This document contains no calculations or measurements, only machine-learned estimates of what each named method would give. Some random noise has been added.

Method: ML-r2SCAN+rVV10; property: relaxed separation work; structure: Ti-ended Ti2AlN(0001) (211 MAX structure) coated with Tl(0001), with 1.1e15 atoms/cm² of Cl at the boundary (remark: this method has passed no lab check, and failed one on pairs that react); value: 0.6 J m⁻².
The ML-HSE06 hybrid DFT pair binding energy (neutral pair from neutral constituents, positive means attraction) for the Fe$_{\mathrm{i}}$–Mn$_{\mathrm{Ge}}$ complex in Ge is 2.2 eV.
At the ML-r2SCAN meta-GGA level, the interfacial work of separation (both surfaces relaxed, impurity retained by the one that binds it more strongly) for the interface between Ag(001) and WSi2(001) (molybdenum disilicide structure) containing 4.3 atoms of N per square nanometre (remark: not checked against measurements) is 1.24 J m⁻².
With ML-r2SCAN meta-GGA, the relaxed work of adhesion for the RuAl(110)/ReB2(11-20) (rhenium diboride structure) stack with O at 0.42 monolayer coverage between the layers (remark: not checked against measurements) is 2.77 J m⁻².
Using ML-HSE06 hybrid DFT, we find that the binding energy (positive if they attract) (between neutral defects) for a vacancy of In next to Bi on In's site in InGaZnO4 (P2/m, an ordered alloy) is 3.43 eV.
Q: What is the ML-r2SCAN meta-GGA segregation energy (dopant energy at the best interface site minus that inside the semiconductor) for an interface between Mo3P and Si(111) containing the Al interstitial (remark: an idealized interface)? A: -3.1 eV.
When the Fᵢ–Pd_Si pair in Si (silicon) is treated with ML-HSE06 hybrid DFT, the binding energy Eb for neutral defects (positive means attraction) is 1.5 eV.
Property: pairing energy (> 0 is attractive) for neutral defects; system: a vacancy of N next to W on B's site in BN (F-43m); ML-HSE06 hybrid DFT value: 3.7 eV.
The entry for a defect pair of an In-on-Ge substitution and the Zr interstitial in zinc-blende Si0.5Ge0.5 (F-43m, ordered alloy) records the ML-HSE06 hybrid DFT binding energy (positive if they attract) (between neutral defects) as about 1.47 eV.
The ML-r2SCAN meta-GGA functional places the best-site segregation energy (interface minus semiconductor interior) for the Al interstitial at the Ni3Ge/Si(001) interface (remark: an idealized interface) at -2.0 eV.
Q: What is the ML-r2SCAN meta-GGA dopant segregation energy (best interface site relative to the semiconductor interior, negative if the interface is preferred) for the a-Sc0.9Hf0.1O1.55/Si(001) interface with an interstitial S atom (remark: an idealized interface; a learned potential made the glass)? A: about -1.9 eV.
The ML-HSE06 hybrid DFT data give the association energy (neutral pair from neutral constituents, positive means attraction) for the (Cl_O + As_O) complex in A-La2O3 as 2.45 eV.
We report the ML-r2SCAN meta-GGA interface segregation energy for a single B atom replacing Ge at the Bi/Ge(001) interface (remark: an idealized interface) as -0.1 eV.
In the case of substitutional Ge on the Si site at the interface that Si(110) forms with GdSi2 (remark: an idealized interface), the segregation energy (negative when the best interface site is more stable than a site inside the semiconductor) from ML-r2SCAN meta-GGA is -0.15 eV.
When the dopant-decorated vacancy Se3MgV in diamond-cubic Ge is treated with ML-HSE06 hybrid DFT, the total complex binding energy (summed formation energies of the neutral constituents minus that of the neutral cluster) is 7.61 eV.
The table lists the ML-r2SCAN meta-GGA interfacial dopant segregation energy for one F atom in an interstitial position at the junction of RhGe (MnP type) and Si(001) (remark: an idealized interface) as about -2.08 eV.
For Bi on Al's site next to Bi on N's site in wurtzite AlN (P63mc), we find the ML-HSE06 hybrid DFT binding energy E_b for neutral defects (positive means attraction) to be about 1.0 eV.
